Surrogate-model predictions

compound, method, remark, work of separation [J/m²]
Pm-3m VTc(110) on Fm-3m KBr(100), ML-estimated r2SCAN+rVV10, this method failed a lab check: work of separation, 0.5
RbLaO2(10-14) (R-3m) on top of MoSe2(0001) (P6_3/mmc), ML-estimated r2SCAN+rVV10, -, 0.4
Pd(001) on Ta2O5(110) (B-type pentoxide structure), ML-estimated r2SCAN+rVV10, this method failed a lab check: a work of adhesion's change between two substrates, 1.3
ZrB12(100) (Fm-3m) on top of AlP(100) (F-43m), ML-estimated r2SCAN+rVV10, this method failed a lab check: work of separation, 2.1